These calculated values have been blurred a little, so none is exact.

Note on interstitial N (N_i) in monoclinic hafnium(IV) oxide (remark: N_i can rearrange into a lower defect): (2+/+) double donor level above the valence band with approximate HSE06 is 2.06 eV.
Applied to Ga on Hf's site next to Ti on Hf's site in HfZrO4 (Pc, an ordered alloy) (remark: the host may rearrange around Ga_Hf–Ti_Hf(+1)), approximate r2SCAN gives the (+/0) donor level above the valence band as 0.07 eV.
Result for C on O's site next to C on O's site in HfO2 (Pca21) (remark: a level of C_O–C_O may be missing), approximate PBE0 level, (2+/+) double donor level above the valence band: 3.49 eV.
With approximate HSE06, the acceptor ionization energy (0/-) for the S-S pair (S_O–S_O) in baddeleyite-type hafnium(IV) oxide (remark: a level of S_O–S_O may be missing) is about 5.22 eV.
Here the acceptor ionization energy (0/-) for Sc on Hf's site next to a vacancy of O in HfO2 (Pca21) is given by approximate r2SCAN as about 3.53 eV.
The approximate r2SCAN result for the (2-/3-) triple acceptor level above the valence band of the F-Hf pair (F_O–Hf_Al) in alpha-aluminum(III) oxide (No. 167) (remark: some electrons of F_O–Hf_Al(-3) may be the host's own) is about 7.14 eV.
Method: approximate r2SCAN; property: (0/2-) transition level above the valence band; structure: Ti on Zr's site next to interstitial O in monoclinic ZrO2 (P21/c); value: 1.25 eV.
The approximate HSE06 data give the (+/0) donor level above the valence band for the C-Ge pair (C_Al–Ge_Al) in sapphire (aluminum(III) oxide) as 5.45 eV.
The acceptor ionization energy (0/-) that approximate PBE0 assigns to the Hf-N pair (Hf_Y–N_O) in cubic yttrium sesquioxide (No. 206) is about 5.5 eV.
In the approximate r2SCAN description of the Hf-vacancy pair (Hf_Zr–Vac_O) in monoclinic zirconium(IV) oxide (No. 14), the acceptor ionization energy (0/-) is about 4.11 eV.
Q: What is the approximate HSE06 acceptor ionization energy (0/-) for Hf on Si's site next to a vacancy of O in α-quartz SiO2 (P3221)? A: 7.3 eV.
With exchange and correlation described by approximate r2SCAN, the (+/0) donor level above the valence band for the Ge-Sc pair (Ge_Si–Sc_Si) in 4H-carborundum (No. 186) (remark: at or just beyond a band edge in HSE06) is -0.4 eV.
If approximate PBE0 is used for the N-vacancy pair (N_O–Vac_O) in m-zirconium(IV) oxide, the resulting acceptor ionization energy (0/-) is 5.10 eV.
Approximate r2SCAN predicts the acceptor ionization energy (0/-) for the Al-Sr pair (Al_Hf–Sr_Hf) in polar orthorhombic hafnium(IV) oxide (No. 29) (remark: the host may rearrange around Al_Hf–Sr_Hf(0); the host may rearrange around Al_Hf–Sr_Hf(-1)) to be about 0.37 eV.
